triclinic strontium manganese molybdenum oxide (Sr₂MnMoO₆) [P-1]; ML-r2SCAN+U; hole effective mass mh*: 3.4 m_0
TmNi2Si2 [I4/mmm]; ML-r²SCAN; incompressibility: 154 GPa
HfZr10BeIr4 [C2/c]; ML-r²SCAN; incompressibility: 136 GPa
Al₂O₃/crystalline MoHfC₂ interface; ML-r²SCAN (remark: a learned potential made the glass); W_sep (unrelaxed): 1.38 J m⁻²
monoclinic strontium chromium thorium arsenide (SrCrThAs₄) [P2₁/m]; ML-r²SCAN; estimated band-gap energy: 0.00 eV
1L BiOI on a Ga(010) electrode; ML-r2SCAN+rVV10; Wad (unrelaxed): 0.26 J m⁻²
triclinic bismuth zirconium ruthenium oxide (Bi₈Zr₃Ru₅O₂₈) [P1]; ML-HSE06; heat of formation: -1.57 eV/atom
triclinic V₅Fe₁₂P₉O₄₅ [P1]; ML-r2SCAN+U and HSE06; low-frequency dielectric constant: 10.9
Na2UO4 [I4/mmm]; ML-HSE06; modulus of rigidity (G): 33.1 GPa
trigonal magnesium zinc platinum fluoride (MgZnPtF₆) [P-31c], Mg–Zn exchange defect, charge: 0; ML-r²SCAN; antisite pair formation energy (nearby sites): -0.10 eV
tetragonal LaPtSbO [P4/nmm]; ML-r²SCAN; incompressibility: 90 GPa
1L SnS on a ZrC(100) electrode; ML-r2SCAN+rVV10 with HSE06 band edges (remark: this method failed a lab check); n-type Schottky barrier: 1.19 eV
orthorhombic calcium yttrium gold selenide (CaYAuSe₃) [Cmcm]; ML-r²SCAN; effective mass of electrons: 0.52 m_0
cubic ordered Mg₀.₇₅Cd₀.₂₅Se [P-43m], substitutional lithium on the cadmium site; an ML model of the study of a defect (r2SCAN+rVV10, against HSE06's band edges) (remark: further charges may be stable); ΔHf of the defect at EF = E_VBM + Eg/2 in its most favorable growth limit: 0.39 eV
orthorhombic Y₂BiSbO₈ [Cmmm]; ML-HSE06; estimated band-gap energy: 1.90 eV
amorphous Hf69La31 oxynitride with 50% N; ML-r2SCAN with HSE06's shift (remark: a learned potential made the glass; this method failed a lab check); estimated Tauc bandgap Eg: 3.17 eV